Estimated by a model fitted to DFT

orthorhombic Si2N2O, nearest-neighbor pair of interstitial H and Cl on the O site / ML-HSE06 (remark: shallow levels aren't counted) / transition level above valence band (0/-2) 5.62 eV
wurtzite ZnO, cobalt interstitial beside beryllium substituting for zinc / ML-estimated HSE06 / charge-conserving binding energy for Be_Zn(0) + Co_i(+3) → Be_Zn–Co_i(+3) 0.77 eV
monoclinic ZrO2, Nb-on-Zr substitution immediately neighbouring the B-on-Zr substitution / ML-HSE06 / binding energy of the +3 complex 0.02 eV
wurtzite BeO, Te occupying one O site directly beside S substituting for O / ML-HSE06 / binding energy for all-neutral constituents 0.47 eV
wurtzite GaN (P63mc), complex of one Mo atom in place of a host Ga atom and the Cu_i defect at nearest-neighbour separation / ML-estimated HSE06 / binding energy (positive if they attract) (Mo_Ga(+2) + Cu_i(+1) → Mo_Ga–Cu_i(+3)) -0.58 eV
4H-SiC, nearest-neighbour configuration of interstitial Na and a single Ag atom replacing C / ML-predicted HSE06 (remark: shallow levels aren't counted) / 0/-1 thermodynamic level (from VBM) 1.72 eV
Ni (Fm-3m), P hopping via vacancies, fcc, on Ni's site, paired with a vacancy of Ni / ML-r2SCAN / activation energy for migration 1.18 eV
GaSb, +1 state of the Lu interstitial, zinc-blende / ML-predicted r2SCAN / rate-limiting migration barrier 1.26 eV
o-HfO2 (Pca21), C_O-Be_i pair / ML-predicted HSE06 / binding energy for C_O(-2) + Be_i(-2) → C_O–Be_i(-4) -0.02 eV
SiO2 (P3221), interstitial C [-2], α-quartz / surrogate r2SCAN / long-range migration barrier 1.99 eV
θ-Al2O3, B_Al substitution next to a Cu interstitial / estimated HSE06 / Fermi-level-dependent binding energy at the conduction band's bottom 1.24 eV
tetragonal SrTiO3 (I4/mcm), one Ca atom in place of a host Ti atom next to the Ga_O substitutional defect / ML-estimated HSE06 / binding energy (attraction positive) for Ca_Ti(-2) + Ga_O(0) → Ca_Ti–Ga_O(-2) 0.13 eV
zinc-blende GaAs (F-43m), complex of one C atom in an interstitial position and Cl substituting for As at nearest-neighbour separation / surrogate HSE06 (remark: shallow levels aren't counted) / +1/0 level relative to the VBM 0.82 eV
rhombohedral LaAlO3, In on the La site paired with Sn substituting for La / ML-estimated HSE06 (remark: shallow levels aren't counted) / position of the +2/+1 level above the VBM 0.1 eV
c-BN, extra, interstitial manganese atom beside aluminum substituting for boron / ML-HSE06 / binding energy (positive if they attract) (between neutral defects) 0.48 eV
SnO (P4/nmm), Mg migration by the interstitial mechanism, tetragonal, charge +2 / ML-predicted r2SCAN / diffusion barrier 0.68 eV
w-AlN, complex of substitutional Sn on the Al site and the C-on-N substitution at nearest-neighbour separation / ML-predicted HSE06 (remark: shallow levels aren't counted) / transition level above valence band (+4/+1) 0.05 eV
BAs, interstitial Nb atom carrying total charge +1, zinc-blende / ML-r2SCAN / activation energy for migration 1.9 eV
WSe2 (P63/mmc), Ga on interstitial sites in charge state +3, bulk 2H / ML-r2SCAN / activation energy for migration 1.14 eV
rock-salt TiC, Mg_C bound to a nearest-neighbour C vacancy / ML-estimated r2SCAN / long-range migration barrier 4.74 eV
HfZrO4 (Pc), Zn_Zr substitution beside a Ca atom occupying a Hf site, an ordered alloy / estimated HSE06 (remark: shallow levels aren't counted) / E(-1/-2) − E_VBM 1.42 eV
InGaZnO4 (P2/m), Se on O's site next to a vacancy of Ga, an ordered alloy / estimated HSE06 (remark: shallow levels aren't counted) / (-1/-3) level measured from the valence band maximum 2.7 eV
zinc-blende CdTe (F-43m), Fe_i defect directly beside one Zn atom in place of a host Cd atom / surrogate HSE06 / neutral binding energy 0.09 eV
C-type Y2O3, nitrogen atom occupying an oxygen site next to a nickel interstitial / estimated HSE06 / binding energy (attraction positive) for N_O(0) + Ni_i(+1) → N_O–Ni_i(+1) 0.96 eV
bixbyite In2O3, complex of the B_In substitutional defect and one Be atom in place of a host In atom at nearest-neighbour separation / ML-HSE06 / charge-conserving binding energy for B_In(+1) + Be_In(+1) → B_In–Be_In(+2) 0.61 eV
c-Si, Cl interstitial paired with a vanadium interstitial / surrogate DFT-HSE06 / pairing energy (n-type limit, E_F = E_c, isolated defects minus complex) 1.41 eV
α-quartz GeO2, Cu on Ge's site next to Na on Ge's site / estimated HSE06 (remark: shallow levels aren't counted) / (-1/-2) level measured from the valence band maximum 2.47 eV
rhombohedral LiTaO3, interstitial Ge atoms in the 0 charge state / estimated r2SCAN / migration energy 0.81 eV
β-Ga2O3, La_Ga-Zr_Ga complex / surrogate HSE06 / binding energy (positive if they attract) (between neutral defects) 0.1 eV
C (Fd-3m), N replacing a C atom next to a N atom at an interstitial site / ML-estimated HSE06 / pair binding energy at total charge +1 1.79 eV
bixbyite Sc2O3, complex of a Fe atom occupying a Sc site and interstitial Na / ML-predicted HSE06 (remark: shallow levels aren't counted) / transition level for -1/-2 relative to the VBM 5.46 eV
zinc-blende ZnSe, Si replacing a Se atom next to Sn substituting for Zn / surrogate HSE06 / complex binding energy, Si_Se(-1) + Sn_Zn(+2) → Si_Se–Sn_Zn(+1) 1.58 eV